Properties predicted by machine learning (not calculations):

## RbLiMo3O10 (Pnma)
ML-r²SCAN shifted to the HSE06 gap results
refractive index at long wavelengths: 2.03

## trigonal Ra$_2$LaNpO$_6$ (P321)
ML-r²SCAN shifted to the HSE06 gap results
refractive index at long wavelengths: 1.95

## MnCr2O5 (Cmcm)
ML-r²SCAN+U shifted to the HSE06 gap results
refractive index at long wavelengths: 2.38

## Rb8CuHgCl12 (P321)
ML-r²SCAN shifted to the HSE06 gap+SOC results
refractive index at long wavelengths: 1.61

## Co6OF11 (P42/mnm)
ML-r²SCAN+U shifted to the HSE06 gap results
refractive index at long wavelengths: 1.63

## monoclinic ScPuBr$_6$ (C2)
ML-r²SCAN+rVV10 shifted to the HSE06 gap results
refractive index at long wavelengths: 1.86

## orthorhombic Cs$_2$IrO$_5$ (Imm2)
ML-r²SCAN shifted to the HSE06 gap results
refractive index at long wavelengths: 2.04

## monoclinic BaPaNbO$_6$ (Cc)
ML-r²SCAN shifted to the HSE06 gap results
refractive index at long wavelengths: 1.98

## Cs2Pd4Pa6S17 (P4/mnc)
ML-r²SCAN shifted to the HSE06 gap results
refractive index at long wavelengths: 3.08

## cubic La$_4$CrTl$_3$O$_{12}$ (Im$\bar{3}$m)
ML-r²SCAN+U shifted to the HSE06 gap results
refractive index at long wavelengths: 2.24

## monoclinic ZnFe$_2$F$_6$ (P2$_1$/c)
ML-r²SCAN+U shifted to the HSE06 gap results
refractive index at long wavelengths: 1.514

## monoclinic AgAl(SO$_4$)$_2$ (C2/m)
ML-r²SCAN shifted to the HSE06 gap results
refractive index at long wavelengths: 1.63